Estimates, from a fitted model

Columns: ML-estimated formation enthalpy [eV per atom]; ML-estimated highest optical phonon frequency [cm⁻¹]
EuLa3LiS6: -2.38, 359
FeEu3O6: -3.05, 625
Rb3BiS4 (space group I-42m): -0.99, 352
Na2O3Zr: -2.88, 568
AuBe12: -0.04, 801
CuIr2: 0.06, 235
Cu2V4SrO13: -2.23, 980
cobalt(III) selenide (space group #60): -0.37, 284